Predictions of a model fitted to DFT for real and hypothetical materials (not first-principles results).

According to ML-r2SCAN+rVV10, RbLuO2(0001) with a ZrTe(10-11) overlayer has a shortest film–substrate distance of 3.8 Å.
According to ML-r2SCAN+rVV10, GaSb(100) with an Ag2GeS3(100) overlayer has a shortest film–substrate distance of 2.4 Å.
According to ML-r2SCAN+rVV10, BaSnF6(10-10) with a W2C(010) overlayer has a shortest film–substrate distance of 2.0 Å.
According to ML-r2SCAN+rVV10, Fd-3m HfMo2(110) on P-62m Pd2Si(10-10) has a shortest film–substrate distance of 2.5 Å.
According to ML-r2SCAN+rVV10, SiC(110) (F-43m) with a NaTlO2(10-14) overlayer has a shortest film–substrate distance of 1.6 Å.
At the ML-r2SCAN+rVV10 level, As2Te3(201) with a MgAg(100) overlayer shows a shortest film–substrate distance of 2.6 Å.
At the ML-r2SCAN+rVV10 level, BP(110) with a MoSe2(0001) overlayer shows a shortest film–substrate distance of 3.4 Å.
According to ML-r2SCAN+rVV10, GaAs(111)A with a MgAl2C2(0001) overlayer, fit 3 has a shortest film–substrate distance of 2.1 Å.
According to ML-r2SCAN+rVV10, Ca2ZnN2(110) with a cubic La(100) overlayer has a shortest film–substrate distance of 2.4 Å.
According to ML-r2SCAN+rVV10, Cu2SiS3(010) with an In4Se3(010) overlayer has a shortest film–substrate distance of 2.4 Å.
According to ML-r2SCAN+rVV10, Pnma Ca2Si(001) on P42/nmc ZrO2(001) has a shortest film–substrate distance of 2.2 Å.
At the ML-r2SCAN+rVV10 level, MoSe2(0001) with a CaZrO3(001) overlayer shows a shortest film–substrate distance of 3.1 Å.